Surrogate-model predictions

Compound & Space group & Case & Method & Result \\
\hline
wurtzite AlN & P63mc & W on Al's site next to Zn on Al's site & ML-HSE06 & Eb (W_Al^{•} + Zn_Al′ -> (W_Al–Zn_Al)^{×}, positive if bound) 0.6 eV \\
zinc blende carborundum & - & Sn dopant on a Si site next to a Si vacancy & ML-HSE06 & Eb (Fermi level in the middle of the gap, positive if bound) 0.21 eV \\
monoclinic hafnium(IV) oxide & - & F dopant on an O site next to a Nb dopant on a Hf site & estimated HSE06 & Eb (neutral defects, positive if bound) 1.45 eV \\